Estimated by a model fitted to DFT

Formula, Symmetry, System, Functional, Remark, Result
2H-WSe2, -, Be_W-Lu_W pair, ML-HSE06 hybrid DFT, shallow levels aren't counted, transition level above valence band (-2/-3) 1.22 eV
α-quartz SiO2, -, F_O-Cu_i pair, ML-HSE06 hybrid DFT, -, binding energy (positive if they attract) (between neutral defects) 4.15 eV
GaN, -, "diffusion of interstitial Ru, q=+4", ML-predicted r2SCAN meta-GGA, -, migration barrier 2.32 eV
Ge, -, Zn_Ge-Zn_Ge pair, estimated HSE06 hybrid DFT, -, binding energy (positive if they attract) (Fermi level at the conduction band's bottom) -1.45 eV
rhombohedral LaAlO3, R-3c, v_La-Ni_i pair, surrogate HSE06 hybrid DFT, -, binding energy (positive if they attract) (between neutral defects) 8.67 eV
antiferrodistortive SrTiO3, -, Fe_Ti-Ga_Ti pair, ML-predicted HSE06 hybrid DFT, shallow levels aren't counted, transition level above valence band (+1/0) 0.53 eV
tetragonal SnO, P4/nmm, "diffusion of interstitial Ta, q=0", surrogate HSE06 hybrid DFT, -, migration barrier 1.17 eV
4H-SiC, -, Si-site Ti adjacent to Si-site vanadium, estimated HSE06 hybrid DFT, -, binding energy (positive if they attract) (Ti_Si(0) + vanadium_Si(0) → Ti_Si–vanadium_Si(0)) 0.21 eV
GaP, -, Ba_Ga-Si_Ga pair, surrogate HSE06 hybrid DFT, -, binding energy (positive if they attract) (Fermi level at mid-gap) 0.61 eV
GaAs, -, O_As-P_Ga pair, ML-HSE06 hybrid DFT, -, binding energy (positive if they attract) (Fermi level at mid-gap) 1.38 eV
AlN, -, C_N-N_i pair, ML-estimated HSE06 hybrid DFT, -, binding energy (positive if they attract) (C_N(-1) + N_i(+1) → C_N–N_i(0)) 2.21 eV
Si, -, Pt_Si-Ni_i pair, ML-estimated HSE06 hybrid DFT, -, binding energy (positive if they attract) (Pt_Si(0) + Ni_i(0) → Pt_Si–Ni_i(0)) 0.53 eV
zinc-blende Si0.5Ge0.5, -, "Si-site vanadium adjacent to an interstitial F atom, ordered alloy", ML-HSE06 hybrid DFT, -, binding energy (positive if they attract) (vanadium_Si(+1) + F_i(-1) → vanadium_Si–F_i(0)) 0.79 eV
alpha-Al2O3, -, Ag_Al-Cl_O pair, ML-HSE06 hybrid DFT, shallow levels aren't counted, transition level above valence band (+2/+1) 0.16 eV
monoclinic ZrO2, P21/c, B on Zr's site next to Zn on Zr's site, ML-HSE06 hybrid DFT, -, binding energy (positive if they attract) (Fermi level at the host's own trapped hole's level) 0.86 eV
h-BN, -, O_N-Na_i pair, ML-estimated HSE06 hybrid DFT, -, binding energy (positive if they attract) (O_N(+1) + Na_i(+1) → O_N–Na_i(+2)) -1.92 eV
α-quartz GeO2, P3121, "diffusion of interstitial Se, q=0", ML-predicted r2SCAN meta-GGA, -, migration barrier 0.98 eV
molybdenite (MoS2), P63/mmc, Al_Mo-Ta_Mo pair, estimated HSE06 hybrid DFT, -, binding energy (positive if they attract) (Fermi level at the conduction band's bottom) -1.31 eV
anatase TiO2, I41/amd, "v_Ti-mediated Zn_Ti diffusion, q=-6", ML-predicted r2SCAN meta-GGA, -, migration barrier 2.02 eV
ordered Hf0.5Zr0.5O2, Pc, "N_O-Sb_Hf pair, ordered alloy", surrogate HSE06 hybrid DFT, -, binding energy (positive if they attract) (N_O(-1) + Sb_Hf(+1) → N_O–Sb_Hf(0)) 0.73 eV
ZrSiO4, I41/amd, Ca on Zr's site next to Y on Si's site, surrogate HSE06 hybrid DFT, -, binding energy (positive if they attract) (Ca_Zr(0) + Y_Si(0) → Ca_Zr–Y_Si(0)) 0.99 eV
β-Si3N4, -, P_N-O_i pair, estimated HSE06 hybrid DFT, -, binding energy (positive if they attract) (Fermi level at the conduction band's bottom) -0.18 eV
polar orthorhombic HfO2, Pca21, "diffusion of interstitial Co, q=+2", ML-predicted HSE06 hybrid DFT, -, migration barrier 2.86 eV
cubic BAs, F-43m, Lu on B's site next to interstitial Cu, ML-HSE06 hybrid DFT, -, binding energy (positive if they attract) (Lu_B(0) + Cu_i(+1) → Lu_B–Cu_i(+1)) 0.39 eV
wurtzite ZnO, P63mc, Mn on Zn's site next to interstitial F, ML-estimated HSE06 hybrid DFT, shallow levels aren't counted, transition level above valence band (+2/+1) 0.08 eV
MgO, Fm-3m, "Cu migration by the interstitial mechanism, rock-salt, charge +2", ML-r2SCAN meta-GGA, -, migration barrier 0.86 eV
InGaZnO4, P2/m, "Cd_In-Ta_In pair, ordered alloy", ML-predicted HSE06 hybrid DFT, -, binding energy (positive if they attract) (Cd_In(0) + Ta_In(+2) → Cd_In–Ta_In(+2)) 0.25 eV
InP, -, Nb_In-W_In pair, ML-HSE06 hybrid DFT, shallow levels aren't counted, transition level above valence band (+1/0) 1.25 eV
cubic diamond (C), -, Ge_C-Na_i pair, ML-HSE06 hybrid DFT, -, binding energy (positive if they attract) (Fermi level at mid-gap) -0.12 eV
cubic Y2O3, Ia-3, Al_Y-Ti_Y pair, ML-HSE06 hybrid DFT, -, binding energy (positive if they attract) (Al_Y(-1) + Ti_Y(-1) → Al_Y–Ti_Y(-2)) 0.18 eV
β-Ga2O3, C2/m, I_O-La_Ga pair, surrogate HSE06 hybrid DFT, shallow levels aren't counted, transition level above valence band (+2/+1) 0.76 eV
ceria (CeO2), Fm-3m, Li_Ce-P_O pair, surrogate HSE06 hybrid DFT, shallow levels aren't counted, transition level above valence band (-3/-4) 2.83 eV